# Estimates from a network trained on simulations for possibly hypothetical materials

ML-r²SCAN+rVV10 with HSE06 band edges run on hexagonal Os (0001)/rhombohedral ScBO3 (10-14) (remark: this method failed a lab check) finished: electron barrier = 2.37 eV
ML-r²SCAN run on Ti2N in P42/mnm, (100) surface finished: surface energy = 2.73 J/m2
ML-r²SCAN with HSE06 band edges run on YZnPO in P4/nmm, #129, vacant yttrium site (remark: further charges may be stable) finished: transition level above valence band (0/-1) = 0.09 eV
ML-r²SCAN run on Y2Pd8P (yttrium palladium phosphide) in Amm2, #38 finished: predicted band gap = 0.00 eV
ML-r²SCAN run on K4Sn3S8 (potassium tin sulfide) in C2/c, #15, (11-1) face finished: surface energy = 0.22 J/m2
ML-r²SCAN with HSE06 band edges run on BeSiAsP in Cc, C on As's site (remark: further charges may be stable) finished: transition level above valence band (+1/0) = 0.01 eV
ML-r²SCAN+rVV10 with HSE06 band edges run on monolayer Bi2Se3 on Pb(100) (remark: this method failed a lab check) finished: electron barrier = -0.82 eV
ML-r²SCAN with HSE06 band edges run on Hf3SiO8 in I-42m, #121, niobium on the hafnium site (remark: further charges may be stable) finished: transition level above valence band (0/-1) = 4.45 eV
ML-r²SCAN+rVV10 with HSE06 band edges run on P42/mnm ZnF2(100) on P-3m1 CaMg2N2(0001) finished: valence offset (film less substrate) = -4.51 eV
an ML model of a dielectric-dependent hybrid with spin–orbit coupling run on K0.5Ag0.5NbO3/BaSnO3 interface on a (001) KNb0.25Sb0.75O3 substrate (remark: this method failed a lab check) finished: hole barrier from the first layer into the second = 0.89 eV
ML-r²SCAN+rVV10 with HSE06 band edges run on TiAl (101) bonded to β-YF3-type YF3 (111) finished: electron barrier = 3.29 eV
ML-HSE06 run on CoGa2PoO8 in Cc, #9 finished: predicted band gap = 1.45 eV
ML-r²SCAN+rVV10 with HSE06 band edges run on BeZnTe2 (beryllium zinc telluride) in P-4m2, #115, tellurium antisite on the beryllium site (remark: further charges may be stable) finished: transition level above valence band (0/-1) = 1.47 eV
ML-HSE06 on a learned potential's paths run on ThP2O7 in P21, #4, Va_O migration, ion charge: -2, path: the easiest finished: migration barrier = 0.60 eV
ML-r²SCAN+rVV10 with HSE06 band edges run on Ta (110) bonded to lithiophosphate-type Li3PO4 (110) finished: electron barrier = 3.61 eV
ML-r²SCAN+rVV10 run on MnSnSe4 in P2/m, (10-2) surface finished: work function = 5.69 eV
ML-r²SCAN with HSE06's shift run on amorphous In–Ge–Se (7 at.% In, 27 at.% Ge and 66 at.% Se) (remark: a learned potential made the glass; this method failed a lab check) finished: predicted Tauc gap = 1.56 eV
ML-r²SCAN+rVV10 run on cubic CaF2 (111) grown on cubic HoHg (110) (remark: this method failed a lab check) finished: work of separation = 1.09 J/m²
ML-r²SCAN run on MgCr6Sn in Cmcm, (021) surface finished: work function = 3.86 eV
ML-r²SCAN+rVV10 run on amorphous Zr52Bi48 oxide (remark: a learned potential made the glass) finished: formation energy = -2.62 eV/atom
an ML model of a dielectric-dependent hybrid with spin–orbit coupling run on β-In0.25Ga1.75O3/β-Al1.5In0.5O3 on β-In0.25Ga1.75O3(001) (remark: this method failed a lab check) finished: hole barrier from the first layer into the second = 0.30 eV
ML-r²SCAN run on Ba2Sc3Si4 (barium scandium silicide) in Pnma, #62, (100) face finished: surface energy = 0.82 J/m2
ML-r²SCAN+rVV10 run on Fr2YPu2CuS4Cl10 in P21 finished: hole mass = 17.3 m_e
ML-r²SCAN run on GdMgV2N4 (gadolinium magnesium vanadium nitride) in Imma, #74, (110) face finished: surface energy = 1.00 J/m2
ML-r²SCAN run on crystalline AlNb/a-HfO2 interface (remark: a learned potential made the glass) finished: unrelaxed work of separation = 2.52 J/m²
an ML model of a dielectric-dependent hybrid with spin–orbit coupling run on BaTi0.5Ge0.5O3/Sr0.5Ca0.5Zr0.5Hf0.5O3 interface on a (001) SrHfO3 substrate (remark: this method failed a lab check) finished: hole barrier from the first layer into the second = 0.72 eV
ML-r²SCAN run on intermetallic YAgGa4 (010) surface in Cmcm, #63 finished: surface energy = 0.80 J/m2
ML-rev-vdW-DF2 run on MgMnSe2 (magnesium manganese selenide) in P63/mmc, #194 finished: formation energy = -0.85 eV/atom
an ML model of a learned potential run on amorphous silicon lanthanum strontium oxide (La/(Si+La+Sr) = 0.37, Sr/(Si+La+Sr) = 0.21) finished: density = 4.50 g/cm³
ML-r²SCAN+rVV10 run on Ag2CdSiSe3S in P21/c, #14, temperature: 300 finished: mean lattice thermal conductivity with one isotope of each element at 300 K by the Boltzmann equation in r2SCAN = 0.34 W/(m K)
ML-r²SCAN+U run on SrV13O18 (strontium vanadium oxide) in P-1, #2 finished: mean electron effective mass = 14.2 m_e
ML-r²SCAN+rVV10 run on Cs3Na2Tl22Cl27 (cesium sodium thallium chloride) in Imm2, #44 finished: hole mass = 0.97 m_e